Estimated by a model fitted to DFT

4H-carborundum, Ti incorporated on the Si sublattice adjacent to vanadium at an interstitial site / ML-hybrid DFT (HSE06) (remark: shallow levels aren't counted) / transition level below conduction band (+3/+2) 2.61 eV
β-Ga2O3 in C2/m, Mn_i interstitial beside Sb replacing a Ga atom / surrogate HSE06 / binding energy of the +4 complex -1.47 eV
diamond cubic Si, nearest-neighbor pair of interstitial F and interstitial Cr / ML-estimated HSE06 (remark: shallow levels aren't counted) / (+2/0) level measured from the valence band maximum 0.24 eV
monoclinic HfO2, B_Hf-Li_Hf complex / ML-HSE06 / E_B (neutral) 1.5 eV
Al2O3, Na_Al + V_Al complex in the -5 charge state, corundum / ML-estimated r2SCAN / migration barrier 2.51 eV
bixbyite Sc2O3, Nb interstitial in the +2 charge state / ML-estimated r2SCAN / migration barrier 2.33 eV
alpha-quartz SiO2 in P3221, complex of a vacant Si site and interstitial H / ML-HSE06 / stabilization energy of the pair in v_Si(-2) + H_i(+1) → v_Si–H_i(-1) 4.68 eV
monoclinic ZrO2 in P21/c, C on O's site next to I on O's site / surrogate HSE06 / binding energy with pair and constituents neutral 2.62 eV
HfZrO4 in Pc, Li-on-Zr substitution paired with substitutional Ge on the Hf site at nearest-neighbour distance, an ordered alloy / estimated HSE06 (remark: shallow levels aren't counted) / ε(-1/-3) measured down from the conduction band edge 3.82 eV
wurtzite GaN, Zr substituting for Ga beside Br at a N site / ML-HSE06 / fixed-charge binding energy for Br_N(+2) + Zr_Ga(+1) → Br_N–Zr_Ga(+3) -1.03 eV
germanium, interstitially diffusing Sb [+3] / ML-predicted HSE06 / rate-limiting migration barrier 1.43 eV
molybdenite (MoS2) in P63/mmc, 1NN complex of a single Hf atom replacing Mo with the Ta_Mo substitutional defect / ML-HSE06 / complex binding energy for total charge -1 -0.03 eV
rutile SnO2, nearest-neighbor pair of a vacancy on the tin site and a silver atom occupying a tin site / estimated HSE06 (remark: shallow levels aren't counted) / E(+1/0) − E_VBM 0.69 eV
zinc-blende GaAs in F-43m, Cd in place of one Ga atom paired with a vacancy on the Ga site / ML-HSE06 / binding energy associated with Cd_Ga(-1) + v_Ga(-3) → Cd_Ga–v_Ga(-4) -0.78 eV
C in Fd-3m, nearest-neighbor pair of zinc on the carbon site and beryllium on the carbon site / estimated HSE06 / binding energy in the neutral charge state 5.25 eV
cubic Y2O3 in Ia-3, N_O substitutional defect as a nearest neighbour of Be at a site normally held by Y / ML-predicted HSE06 / binding energy (attraction positive) for Be_Y(0) + N_O(+4) → Be_Y–N_O(+4) 2.75 eV